Estimated by a model fitted to DFT

At the ML-HSE06 level, interstitial Mn diffusion in SiC in P63mc (4H, charge 0) shows a hopping barrier for long-range diffusion of 2.41 eV.

At the surrogate HSE06 level, the 0 state of diffusing S interstitials in SnO in P4/nmm (tetragonal) shows a rate-limiting migration barrier of 0.86 eV.

At the ML-estimated r2SCAN level, diffusing C interstitials carrying total charge 0 in bixbyite In2O3 shows an activation energy for migration of 2.15 eV.

According to estimated HSE06, the interstitial H atom, q = +1 in zinc-blende BAs has an activation energy for migration of 0.61 eV.

At the ML-predicted r2SCAN level, vacancy-mediated S_O (V_O partner) in the 0 charge state in SnO2 (rutile) shows a migration barrier of 3.08 eV.

According to surrogate HSE06, mobile interstitial Lu carrying total charge +1 in SiO2 (α-quartz) has a long-range migration barrier of 0.63 eV.

According to surrogate HSE06, the 0 state of the Si_Ge–V_Ge complex in Ge in Fd-3m (diamond-cubic) has a migration barrier of 1.07 eV.

According to surrogate HSE06, interstitial Te, q = 0 in orthorhombic YF3 has a long-range migration barrier of 0.66 eV.

At the surrogate r2SCAN level, interstitially diffusing Cu, q = +2 in Al2O3 (θ-phase) shows a migration barrier of 0.28 eV.

According to estimated r2SCAN, Ga migration by the interstitial mechanism in ZnSe in F-43m (zinc-blende, charge +3) has a long-range migration barrier of 1.24 eV.

At the ML-predicted r2SCAN level, Mn_Al + V_Al complex with charge +1 in AlN (wurtzite) shows a migration barrier of 2.99 eV.

According to estimated r2SCAN, the +3 state of mobile interstitial Fe in zinc-blende GaAs has a diffusion barrier of 0.86 eV.

According to ML-estimated r2SCAN, Na on the Nb site paired with a Nb vacancy in bcc Nb has a kinetic barrier to long-range diffusion of 1.1 eV.

At the estimated r2SCAN level, the +1 state of interstitial Ru atoms in garnet Y3Al5O12 shows a hopping barrier for long-range diffusion of 0.92 eV.

At the ML-estimated r2SCAN level, Ba migration by the interstitial mechanism in ZrO2 in P42/nmc (tetragonal, charge +2) shows a rate-limiting migration barrier of 1.82 eV.

According to ML-estimated r2SCAN, interstitial Ru, q = +3 in BN in P63/mmc (hexagonal) has an energy barrier for diffusion (excluding formation) of 1.03 eV.

At the ML-r2SCAN level, I_int^+1 in LaAlO3 (rhombohedral) shows a hopping barrier for long-range diffusion of 1.48 eV.

At the estimated HSE06 level, I atom at an interstitial site with charge -1 in InGaAs2 (ordered zinc-blende) shows a rate-limiting migration barrier of 0.83 eV.

At the ML-r2SCAN level, Pd interstitial [+3] in GeO2 in P42/mnm (rutile) shows a migration energy of 1.27 eV.

According to estimated r2SCAN, the 0 state of N_O with a neighbouring V_O in zircon, ZrSiO4 has a kinetic barrier to long-range diffusion of 3.19 eV.

According to ML-predicted r2SCAN, Mo_Au + V_Au complex in Au (fcc) has an activation energy for migration of 1.06 eV.

According to estimated r2SCAN, the Ga interstitial [+3] in Si3N4 (β-phase) has an activation energy for migration of 0.14 eV.

According to ML-estimated r2SCAN, interstitial Cl carrying total charge +1 in bulk 2H-MoS2 has a kinetic barrier to long-range diffusion of 0.7 eV.

According to estimated r2SCAN, Cr(i) with charge 0 in zinc-blende CdTe has a long-range migration barrier of 0.58 eV.

According to estimated r2SCAN, palladium migration by the vacancy mechanism in Rh in Fm-3m (fcc, on Rh's site, paired with a vacancy of Rh) has an activation energy for migration of 1.85 eV.

At the ML-r2SCAN level, Hf atom at an interstitial site with charge 0 in Y2O3 (bixbyite) shows a kinetic barrier to long-range diffusion of 1.79 eV.

According to surrogate r2SCAN, F migration by the interstitial mechanism in Sc2O3 in Ia-3 (bixbyite, charge +1) has a migration barrier of 2.27 eV.

At the estimated r2SCAN level, vacancy-mediated Sb_Zn (V_Zn partner) [-1] in ZnS in F-43m (zinc-blende) shows an activation energy for migration of 1.56 eV.

According to surrogate HSE06, diffusing Pd interstitials carrying total charge +2 in ZnO in P63mc (wurtzite) has an activation energy for migration of 0.88 eV.

At the ML-r2SCAN level, W(i)^+1 in BeO (wurtzite) shows a migration enthalpy of 1.96 eV.

According to estimated r2SCAN, interstitial vanadium diffusion in rhombohedral lithium metatantalate in R3c (5+ charge state) has a migration barrier of 2.11 eV.

At the surrogate HSE06 level, Lu(Al) diffusing via V(Al) with charge -3 in zinc-blende AlAs shows a migration barrier of 2.18 eV.